In place of calculations or measurements, all entries below give a machine-learned model's estimate of what the named method would yield. Some random noise has been added.

Density functional theory with estimated HSE06 puts the stepwise interstitial binding energy for a dopant-vacancy complex of composition In3V in diamond cubic Si (Fd-3m) after capturing interstitial Zn (remark: all defects neutral) at 2.0 eV.
The entry for the F adatom directly beside the Sr_W substitutional defect in single-layer WSe2 records the estimated HSE06 pair stabilization energy (energy saved by combining two neutral defects into a neutral complex) as 1.69 eV.
With estimated r²SCAN, the segregation energy (minimum dopant energy over interface sites minus its energy within the semiconductor) for interstitial S at the Si(100) face beneath a layer of Re2P (remark: an idealized interface) is -2.3 eV.
In estimated HSE06, the total binding energy associated with a vacant site bordered by one N and three B in substitutional positions in diamond-cubic Ge (remark: all defects neutral) is about 1.8 eV.
For the Ru–B complex (Ru_Ti–B_i) in rutile TiO2, the pair binding energy (neutral defects, energy released on pairing) expected from estimated HSE06 is about 3.03 eV.
Note that the estimated HSE06 sequential binding energy (energy with which the preformed neutral cluster holds one further neutral interstitial) for the W_i defect attached to a dopant-vacancy complex of composition Al4V in elemental silicon-I is 2.4 eV.
Using estimated r²SCAN, we find that the relaxed separation work (lower of the values for leaving the impurity on the film or on the substrate) for the interface between Ta(110) and BaO-terminated BaTiO3(001) (cubic perovskite structure) containing 8.4 S atoms per square nanometre (remark: not checked against measurements) is 0.5 J/m².
